# Approximate values from a learned model

Sr2SnSeTe3 [Ama2] by ML-r2SCAN and r2SCAN+rVV10 -> static dielectric constant 12.1
RbLiTa2W2Se8 [P2_1] by ML-PBEsol+U -> static dielectric constant 12.0
Ba3SrBiO6 [P-1] by ML-PBEsol+U -> static dielectric constant 25.7
BeHg2S3 [Imm2] by ML-r2SCAN and r2SCAN+rVV10 -> static dielectric constant 17.6
BaV2O6 [C2/c] by ML-r2SCAN meta-GGA -> static dielectric constant 9.1
MgB50C2 [P-4] by ML-r2SCAN meta-GGA -> static dielectric constant 11.7
Ca10La4W3O22 [R-3m] by ML-r2SCAN meta-GGA -> static dielectric constant 19.1
AlGeSe [R-3m] by ML-r2SCAN and r2SCAN+rVV10 -> static dielectric constant 9.2